Rough figures, taken from calculations and perturbed at random

compound  space group  case  method  remark  result
hafnon (HfO4Si)  -  O vacancy defect adjacent to a B-for-Si substitution  approximate hybrid DFT (HSE06)  -  pair binding energy (B_{Si}^- + Vac_{O}^+ -> (B_{Si}–Vac_{O})^0, isolated defects minus complex) 1.79 eV
monoclinic HfO2  -  interstitial Li adjacent to a Ba-for-Hf substitution  approximate hybrid DFT (HSE06)  -  pair binding energy (Ba_{Hf}^2- + Li_{i}^+ -> (Ba_{Hf}–Li_{i})^-, isolated defects minus complex) 0.4 eV
4H-CSi  -  B-for-C substitution adjacent to a B-for-C substitution  approximate hybrid DFT (HSE06)  -  pair binding energy (B_{C}^- + B_{C}^0 -> (B_{C}–B_{C})^-, isolated defects minus complex) 0.33 eV
monoclinic O2Zr  -  Y-for-Zr substitution adjacent to a Sc-for-Zr substitution  approximate hybrid DFT (HSE06)  the host may rearrange around Sc_Zr–Y_Zr(0)  pair binding energy (Sc_{Zr}^0 + Y_{Zr}^0 -> (Sc_{Zr}–Y_{Zr})^0, isolated defects minus complex) 1.63 eV
β-Ga2O3  C2/m, no. 12  N-for-O substitution adjacent to a Be-for-Ga substitution  approximate hybrid DFT (HSE06)  the host may rearrange around Be_Ga–N_O(+3)  pair binding energy (Be_{Ga}^0 + N_{O}^3+ -> (Be_{Ga}–N_{O})^3+, isolated defects minus complex) 2.16 eV
2H-WS2  P63/mmc  C on S's site next to Re on W's site  approximate hybrid DFT (HSE06)  the donor level of Re_W is probably too deep  pair binding energy (C_{S}^- + Re_{W}^+ -> (C_{S}–Re_{W})^0, isolated defects minus complex) 0.97 eV
α-quartz O2Si  -  N-for-O substitution adjacent to a Ga-for-Si substitution  approximate hybrid DFT (HSE06)  -  pair binding energy (Ga_{Si}^- + N_{O}^0 -> (Ga_{Si}–N_{O})^-, isolated defects minus complex) 0.25 eV
tetragonal OSn  -  O vacancy defect adjacent to a Ga-for-Sn substitution  approximate hybrid DFT (HSE06)  -  pair binding energy (neutral pair from neutral constituents, isolated defects minus complex) 0.34 eV
wurtzite GaN  P63mc  Mn on Ga's site next to a vacancy of Ga  approximate hybrid DFT (HSE06)  -  pair binding energy (neutral pair from neutral constituents, isolated defects minus complex) 0.49 eV
Si  -  interstitial Fe adjacent to Al on a lattice site  approximate hybrid DFT (HSE06)  -  pair binding energy (neutral pair from neutral constituents, isolated defects minus complex) 1.39 eV
AsGa  -  Si-for-As substitution adjacent to a Cu-for-Ga substitution  approximate hybrid DFT (HSE06)  Cu_Ga–Si_As can rearrange into a lower defect  pair binding energy (neutral pair from neutral constituents, isolated defects minus complex) -0.03 eV
monoclinic GaInO4Zn  P2/m, no. 10  Si-for-Ga substitution adjacent to a N-for-O substitution, an ordered alloy  approximate hybrid DFT (HSE06)  -  pair binding energy (N_{O}^0 + Si_{Ga}^+ -> (N_{O}–Si_{Ga})^+, isolated defects minus complex) -0.04 eV